Approximate values from a learned model for known or invented materials (not calculations):

ML-DFT (r2SCAN) run on Sn4ScAm6PrC2 (space group P3m1, trigonal) finished: second-order elastic constant C33 = 101 GPa
ML-r²SCAN shifted to the HSE06 gap run on Gd2CdSe4O12 (space group P2_1/c, monoclinic) finished: Abbe value = 39